Predictions of a model fitted to DFT

When orthorhombic U7K2O22 (Pbam, no. 55) is calculated with ML-r²SCAN+rVV10, the shear modulus G is 36 GPa.

When the (010) surface of MnO(OH) (Cc) is calculated with ML-r²SCAN+U, the E_surf is 1.1 J/m^2.

We ran ML-r2SCAN on cubic Be4FeGe (F-43m, no. 216) and found that its predicted electronic band gap is 0.0 eV.

When the (001) surface of Gd2Ni3IrOs (I4/mmm) is calculated with ML-r²SCAN+rVV10, the vacuum work function is 3.0 eV.